Surrogate-model predictions

{"compound": "VTc(100) deposited on Zr₃AlN(021)", "method": "surrogate r2SCAN+rVV10", "work of separation per unit area [J m⁻²]": 5.21}
{"compound": "SmSF(001) deposited on AlNbO₄(001)", "method": "surrogate r2SCAN+rVV10", "work of separation per unit area [J m⁻²]": 0.42}
{"compound": "LiGa(111) deposited on VIr₃(110)", "method": "surrogate r2SCAN+rVV10", "work of separation per unit area [J m⁻²]": 3.7}
{"compound": "AuZn(111) deposited on CoPt(001)", "method": "surrogate r2SCAN+rVV10", "work of separation per unit area [J m⁻²]": 3.64}
{"compound": "Ti₃Al(10-10) deposited on LuPO₄(100)", "method": "surrogate r2SCAN+rVV10", "remark": "this method failed a lab check: work of separation", "work of separation per unit area [J m⁻²]": 1.29}
{"compound": "Ima2 Ca2Al2O5(010) on Fm-3m HfO2(110)", "method": "surrogate r2SCAN+rVV10", "work of separation per unit area [J m⁻²]": 2.18}
{"compound": "Pb(100) deposited on TiAl₃(101)", "method": "surrogate r2SCAN+rVV10", "work of separation per unit area [J m⁻²]": 1.81}
{"compound": "P63/mmc Lu(0001) on Pm-3m SmRh(111)", "method": "surrogate r2SCAN+rVV10", "work of separation per unit area [J m⁻²]": 3.36}
{"compound": "NiTe₂(0001) deposited on KErS₂(0001)", "method": "surrogate r2SCAN+rVV10", "remark": "this method failed a lab check: work of separation", "work of separation per unit area [J m⁻²]": 0.33}
{"compound": "P-6m2 MoP(0001) on Pnnm FeP2(001)", "method": "surrogate r2SCAN+rVV10", "remark": "this method failed a lab check: work of separation", "work of separation per unit area [J m⁻²]": 4.58}
{"compound": "Na₂Se(110) deposited on MgTa₂O₆(101)", "method": "surrogate r2SCAN+rVV10", "work of separation per unit area [J m⁻²]": 0.73}
{"compound": "Pnma ZrGe(110) on Pnma SrRuO3(010)", "method": "surrogate r2SCAN+rVV10", "work of separation per unit area [J m⁻²]": 3.43}
{"compound": "LaB₆(111) deposited on AuBr(001)", "method": "surrogate r2SCAN+rVV10", "remark": "this method failed a lab check: work of separation", "work of separation per unit area [J m⁻²]": 0.4}
{"compound": "Ti₃InN(111) deposited on Ti₃AlC(110)", "method": "surrogate r2SCAN+rVV10", "work of separation per unit area [J m⁻²]": 3.69}
{"compound": "Os(0001)/C40-structured TaSi₂(11−21) interface", "method": "surrogate r2SCAN+rVV10", "remark": "this method has passed no lab check, and failed one on pairs that react", "interface separation energy [J m⁻²]": 5.09}
{"compound": "Pm-3m FeRh(110) on Pm-3m HoHg(110)", "method": "surrogate r2SCAN+rVV10", "work of separation per unit area [J m⁻²]": 2.9}
{"compound": "PdCoO₂(0001) deposited on TiSi₂(010) [Fddd]", "method": "surrogate r2SCAN+rVV10", "work of separation per unit area [J m⁻²]": 5.21}
{"compound": "AlB₂(10-12) deposited on KBr(100)", "method": "surrogate r2SCAN+rVV10", "remark": "this method failed a lab check: work of separation", "work of separation per unit area [J m⁻²]": 0.4}
{"compound": "PaIr₃(100) deposited on Cd(0001)", "method": "surrogate r2SCAN+rVV10", "work of separation per unit area [J m⁻²]": 3.05}
{"compound": "I4/mcm Ta2B(001) on R3m BaTiO3(11-20)", "method": "surrogate r2SCAN+rVV10", "remark": "this method failed a lab check: work of separation", "work of separation per unit area [J m⁻²]": 2.1}
{"compound": "NiB(010) deposited on SnSb₂Te₄(0001)", "method": "surrogate r2SCAN+rVV10", "remark": "this method failed a lab check: work of separation", "work of separation per unit area [J m⁻²]": 0.88}
{"compound": "Ti₅Si₃(10-10) deposited on NbP(103)", "method": "surrogate r2SCAN+rVV10", "work of separation per unit area [J m⁻²]": 3.88}
{"compound": "P63/mmc Ru(10-11) on Fm-3m Pd(111)", "method": "surrogate r2SCAN+rVV10", "work of separation per unit area [J m⁻²]": 4.91}
{"compound": "Nb₃Pt(100) deposited on Mo₃Ga(110)", "method": "surrogate r2SCAN+rVV10", "work of separation per unit area [J m⁻²]": 5.16}